Values estimated by a neural network (not first-principles results)

Within ML-r²SCAN+rVV10, monoclinic RbSnBiTe₃ in P2₁/m is found to have a conduction-band effective mass of 0.275 m₀.
monoclinic Nb₂O₃Br₃ in Cm was studied in ML-r²SCAN+rVV10, where its G equals 25.8 GPa.
Within ML-r²SCAN+rVV10, rhombohedral Y₈AsTe₃S₃ in R3̄m is found to have an estimated electronic band gap of 0.00 eV.
an Au₃Ir gate on SiO₂ was studied in ML-r2SCAN (remark: a learned potential made the glass; this method failed a lab check), where its effective work function equals 4.83 eV.
trigonal Cs₃LiAg₂Bi₂ in P3₂21 was studied in ML-r2SCAN (remark: without LO-TO splitting), where its ω_max(Γ) equals 284 cm-1.
Within ML-r²SCAN with HSE06 band edges, Sc on Mg's site in MgCO3 in R-3c (in the growth that favours it most) (remark: further charges may be stable) is found to have a formation energy (EF = Eg/2) of 0.50 eV.
AgMg(110) on MgF2(110) (rutile structure) was studied in ML-r²SCAN+rVV10 with HSE06 band edges, where its electron barrier height equals 2.11 eV.
orthorhombic Al₆GaPd₁₅Ru₂ in Pbam was studied in ML-r²SCAN+rVV10, where its E_f equals -0.62 eV/atom.
HfB2O5 in P21/c was studied in ML-r²SCANh (remark: without LO-TO splitting), where its ω_max(Γ) equals 1197 cm-1.
amorphous Ge35Si37S28 was studied in ML-r2SCAN (remark: a learned potential made the glass), where its εs equals 14.4.
Within ML-r2SCAN, tetragonal YMg₈Ti₄ in I4/mmm is found to have an ωp of 2.23 eV.
tetragonal Cd₄OS₃ in I4̄2m was studied in ML-HSE06 with spin-orbit coupling where it matters, over all directions, where its conduction-band effective mass equals 0.162 m₀.